Predictions of a model fitted to DFT for real and hypothetical materials.

With ML-r2SCAN, we obtain for ordered InTe$_{0.5}$S$_{2.5}$(1$\bar{1}$0) surface [P1] a specific surface energy of 0.23 J/m².
Calculations on K$_4$In$_3$AlS$_8$(111) surface [Cc] with ML-r2SCAN+rVV10 yield a specific surface energy of 0.47 J/m².